Output of a DFT surrogate (not first-principles results):

| Compound | Space group | Case | Functional | Remark | Result |
|---|---|---|---|---|---|
| 1L HfSe₂ in contact with Td-WTe₂ | - | - | ML-r²SCAN+rVV10 | - | unrelaxed work of separation 0.25 J/m² |
| LaZrIn₂ intermetallic | I-4 | - | ML-r²SCAN | - | formation energy -0.46 eV/atom |
| Hf₃TaCo intermetallic | C2/m | - | ML-r²SCAN | - | plasma frequency 2.78 eV |
| La₂Cu₃ intermetallic | Cmcm | (001) face | ML-r²SCAN | - | adsorption energy of H by r2SCAN -0.78 eV |
| lithium in aluminum at 850 K | - | - | ML-r²SCAN | - | free energy of segregation to grain boundaries -0.20 eV |
| MoS₂(0001) (R3m) grown on TaON(111) (P2₁/c) | - | - | ML-r²SCAN+rVV10 | this method failed a lab check | work of separation 0.40 J/m² |
| Al₃Sc(111)/polar orthorhombic hafnia-type ZrO₂(110) | - | - | ML-r²SCAN+rVV10 | this method failed a lab check | work of separation 1.53 J/m² |
| LaKZrN2 | P4/mmm | - | ML-r²SCAN | - | predicted band gap 0.00 eV |